Approximate values from a learned model for known or invented materials (not calculations)

Crystal & Space group & Theory & Mean electron mass [m_e] \\
\hline
CdIn$_{2}$SnAs$_{4}$ & Pnn2 & ML-r2SCAN+rVV10 & 0.050 \\